According to ML-r²SCAN with HSE06 band edges, a Gd contact on SiGe(110) (remark: this method failed a lab check; 4f levels left out) has an n-type barrier height of 0.6 eV.
At the ML-r²SCAN+rVV10 level, a-Zn0.81Ta0.19Ox (remark: a learned potential made the glass) shows a formation energy E_f of -2.0 eV/atom.
According to ML-DFT-r2SCAN, a (103) slab of ThZn2Ge2 in I4/mmm has an energy of adsorption of H2O (r²SCAN meta-GGA) of -0.8 eV.
According to ML-DFT-r2SCAN, AlRu/SiO2 (remark: a learned potential made the glass; this method failed a lab check) has a gate electrode EWF of 4.0 eV.
According to ML-DFT-HSE06, C8H2I3NO4Pb in P3_1 has an electronic dielectric constant of 3.7.
At the ML-r²SCAN+rVV10 level, CdGa4As4S in R3m shows a formation enthalpy of -0.5 eV/atom.
According to ML-DFT-r2SCAN, a dilute Si solute in Ag in Fm-3m has a solution energy referenced to the solute's elemental chemical potential of 0.9 eV.
At the ML-DFT-r2SCAN level, Rb4Hf2ZrSn2O12 in P-3m1 shows a hole effective mass of 2.8 mₑ.